These calculated values have been blurred a little, so none is exact

We ran approximate HSE06 on the Al_Si-V_Si pair in 4H-SiC in P63mc (remark: Al_Si–v_Si can rearrange into a lower defect; v_Si can rearrange into a lower defect) and found that its binding energy (positive if they attract) (Al_Si(-1) + v_Si(-1) → Al_Si–v_Si(-2)) is -0.76 eV.

When vacancy-assisted Pd on Ta sites (with V_Ta) in TaN (WC-type) is calculated with approximate r2SCAN, the activation energy for migration (within the (0 0 1) plane) is 2.75 eV.

When Ga on Zn's site next to a vacancy of Zn in wurtzite ZnO is calculated with approximate HSE06, the equilibrium binding energy at the conduction band's bottom is 0.92 eV.

When Cl in place of one S atom beside Cl replacing a S atom in 2H-WS2 in P63/mmc is calculated with approximate HSE06, the fixed-charge binding energy for Cl_S(0) + Cl_S(0) + e⁻ → Cl_S–Cl_S(-1) is 0.71 eV.

When the Bi_Si-N_i pair in diamond cubic Si is calculated with approximate HSE06, the transition level above valence band (+2/+1) is 0.33 eV.

We ran approximate HSE06 on substitutional F on the O site and a vacancy left by a missing O atom side by side in rhombohedral LaAlO3 in R-3c and found that its transition level above valence band (+2/+1) is 3.71 eV.

When a vacancy of F next to interstitial H in fluorite CaF2 is calculated with approximate HSE06 (remark: the atom fills the vacancy), the +2/0 thermodynamic level below the CBM is 4.47 eV.

We ran approximate HSE06 on the H interstitial directly beside an extra H atom between lattice sites in c-BN and found that its binding energy when E_F lies at the conduction band's bottom is -0.09 eV.

When one Ca atom in place of a host Zr atom next to substitutional Sr on the Zr site in m-ZrO2 is calculated with approximate HSE06 (remark: the host may rearrange around Ca_Zr–Sr_Zr(+1); a lower state of Ca_Zr–Sr_Zr(+1) may be missing; the host may rearrange around Ca_Zr–Sr_Zr(0)), the depth of the +1/0 level below the CBM is 3.89 eV.

We ran approximate HSE06 on a nearest-neighbor pair of a Ta_Hf substitution and a C_O substitution in monoclinic HfO2 in P21/c (remark: C_O–Ta_Hf(+7) may not be converged; the host may rearrange around C_O(+6); C_O(+6) may not be converged) and found that its binding energy at E_F = the host's own trapped hole's level is -2.29 eV.

We ran approximate HSE06 on one C atom in place of a host Al atom directly beside H at an interstitial site in α-Al2O3 (remark: the host may rearrange around C_Al–H_i(-3); the host may rearrange around C_Al(-2)) and found that its pair binding energy (C_Al(-2) + H_i(-1) → C_Al–H_i(-3)) is 3.28 eV.

When Ti on Mg's site next to interstitial H in MgO in Fm-3m is calculated with approximate HSE06, the neutral binding energy is 2.31 eV.

When tellurium migration by the vacancy mechanism in C in Fd-3m (diamond-cubic, on C's site, paired with a vacancy of C, charge 0) is calculated with approximate r2SCAN (remark: r2SCAN's barrier changed by -0.51 eV from the smaller supercell to the larger, so it may not be converged in the cell's size), the diffusion barrier (in all three dimensions) is 10.68 eV.

We ran approximate HSE06 on a vacancy of Se next to a vacancy of Se in 2H-WSe2 in P63/mmc and found that its binding energy (positive if they attract) (between neutral defects) is 0.81 eV.

When the nearest-neighbour configuration of substitutional P on the N site and F occupying one N site in α-GaN is calculated with approximate HSE06, the +2/0 charge-state transition energy above the VBM is 1.89 eV.

When the Al_In-Si_In pair in bixbyite In2O3 is calculated with approximate HSE06, the +2/+1 level relative to the VBM is 0.68 eV.